Estimated by a model fitted to DFT

Compound & Theory & Remark & Work of separation [J/m²] \\
\hline
Fm-3m AcH2(111) on P21/m Ir4Si5(100) & surrogate r2SCAN+rVV10 & - & 1.95 \\
Pm-3m VTc(100) on Pm-3m CuAu3(111) & surrogate r2SCAN+rVV10 & - & 3.63 \\
ruthenium diboride-structured OsB$_{2}$(210) covered by Pb(001) & surrogate r2SCAN+rVV10 & this method has passed no lab check, and failed one on pairs that react & 1.54 \\
cubic RuAl(110)/tetragonal CuAu(001) junction & surrogate r2SCAN+rVV10 & - & 3.8 \\
CrB-type NiB(010)/orthorhombic Nb$_{2}$C(201) junction & surrogate r2SCAN+rVV10 & - & 4.08 \\
cubic SrPd$_{2}$(100)/hexagonal WS$_{2}$(0001) junction & surrogate r2SCAN+rVV10 & this method failed a lab check: work of separation & 1.08 \\
YB-terminated aluminium diboride-structured YB$_{2}$(11−21) covered by NiAl(110) & surrogate r2SCAN+rVV10 & this method has passed no lab check, and failed one on pairs that react & 2.84 \\
hexagonal La(0001)/cubic TiIr$_{3}$(111) junction & surrogate r2SCAN+rVV10 & - & 3.74 \\
hexagonal Mg(0001)/hexagonal Ru(0001) junction & surrogate r2SCAN+rVV10 & - & 2.99 \\
rutile-structured MgF$_{2}$(101) covered by Ce(111) & surrogate r2SCAN+rVV10 & this method failed a lab check: a work of adhesion's change between two substrates & 0.84 \\
rhombohedral RbLaO$_{2}$(0001)/trigonal SnSe$_{2}$(0001) junction & surrogate r2SCAN+rVV10 & - & 0.37 \\
C2/m TaTe2(20-1) on R-3m AgScO2(0001) & surrogate r2SCAN+rVV10 & this method failed a lab check: work of separation & 1.08 \\
tetragonal TiAl(001)/face-centered cubic Ag(100) junction & surrogate r2SCAN+rVV10 & - & 3.61 \\
cubic NiAl(110)/palmierite-type Ba$_{3}$V$_{2}$O$_{8}$(01-12) junction & surrogate r2SCAN+rVV10 & this method failed a lab check: work of separation & 0.69 \\
ζ-Fe2N-type W$_{2}$C(010)/B2 ThTe(111) junction & surrogate r2SCAN+rVV10 & - & 3.68 \\
rhombohedral CuInO$_{2}$(01-12)/cubic CdS(110) junction & surrogate r2SCAN+rVV10 & - & 1.11 \\